Machine-learning estimates, not calculations

Crystal & Functional & Remark & Work of separation [J/m²] \\
\hline
monoclinic Ni3Sn4(100)/rhombohedral KYS2(0001) & ML-r2SCAN+rVV10 & this method failed a lab check: work of separation & 0.34 \\
bcc Ta(100)/monoclinic MnPS3(001) & ML-r2SCAN+rVV10 & this method failed a lab check: work of separation & 3.1 \\
hexagonal MgB2(10-11)/orthorhombic V2B3(010) & ML-r2SCAN+rVV10 & - & 4.15 \\
Pnnm CuSe2(101) on Im-3m Cr(100) & ML-r2SCAN+rVV10 & - & 3.28 \\
L12 ScRh3(110)/tetragonal CuAlS2(101) & ML-r2SCAN+rVV10 & this method failed a lab check: work of separation & 2.07 \\
Fd-3m YNi2(111) on Pnma Ni3B(010) & ML-r2SCAN+rVV10 & - & 4.28 \\
P4/mmm NbIr(100) on P63mc CdS(10-10) & ML-r2SCAN+rVV10 & this method failed a lab check: work of separation & 1.98 \\
I4/mcm CuAl2(101) on Pnnm FeP2(010) & ML-r2SCAN+rVV10 & this method failed a lab check: work of separation & 2.11 \\
Pm-3m HoRh(110) on Cmcm SrSn(010) & ML-r2SCAN+rVV10 & - & 1.23 \\
Im-3m Fe(110) on I4/mcm Hf2Ge(211) & ML-r2SCAN+rVV10 & - & 3.86 \\
Pt(111) in contact with N-terminated Ta2N(−12−11) & ML-r2SCAN+rVV10 & this method has passed no lab check, and failed one on pairs that react & 4.21 \\
hexagonal SrAg5(11-21)/cubic HoTl(110) & ML-r2SCAN+rVV10 & - & 1.81 \\
orthorhombic Ag3PS4(100)/orthorhombic TlI(001) & ML-r2SCAN+rVV10 & - & 0.49 \\
orthorhombic ZrSi(010)/hexagonal Ti(0001) & ML-r2SCAN+rVV10 & - & 4.34 \\
tetragonal Nb5Si3(110)/orthorhombic W2C(010) & ML-r2SCAN+rVV10 & - & 5.84 \\
C49 ZrSi2(010)/fcc Rh(111) & ML-r2SCAN+rVV10 & - & 5.42 \\